These calculated values have been blurred a little, so none is exact.

For the sodium–sodium complex (NaCd–NaCd) in zinc blende CdTe (F-43m, no. 216) (remark: a lower state of Na_Cd–Na_Cd(0) may be missing), approximate HSE gives the metastable (0/-1) defect level below the bottom of the conduction band as 0.80 eV.
The minimum energy found with respect to the nearest pair for charge -1 and defect–defect distance 4.54 Å that approximate r²SCAN assigns to the tin–lanthanum complex (SnHf–LaHf) in m-HfO2 is about 0.06 eV.
With exchange and correlation described by approximate r²SCAN, the (+1/0) defect level above the top of the valence band for the vacancy–oxygen complex (VAl–ON) in wurtzite AlN is about -0.10 eV.
Q: What is the approximate r2SCAN+rVV10 with HSE06 band edges conduction band offset ΔE_c (positive if lower in HfNI) for a PtSSe/HfNI heterobilayer? A: -0.02 eV.
Evaluating the (-2/-3) defect level above the top of the valence band for the titanium–gallium complex (TiHf–GaHf) in ZrHfO4 (Pc, no. 7, alloy with ordered site occupancy) with approximate r²SCAN gives about 4.52 eV.
The approximate HSE data give the (+4/+3) defect level above the top of the valence band for As on N's site next to Ca on Ga's site in wurtzite GaN (P63mc) (remark: As_N–Ca_Ga(+4) can rearrange into a lower defect; As_N–Ca_Ga(+4) may not be converged; As_N–Ca_Ga can rearrange into a lower defect; the host may rearrange around As_N–Ca_Ga(+4)) as 0.8 eV.
The approximate r²SCAN result for the minimum energy found with respect to the nearest pair for charge +1 and defect–defect distance 4.21 Å of the titanium–sodium complex (TiMg–NaMg) in rock salt MgO is about 0.1 eV.
Q: What is the approximate r²SCAN (+4/+3) defect level above the top of the valence band for the molybdenum–fluorine complex (MoIn–FO) in bixbyite In2O3? A: 0.67 eV.
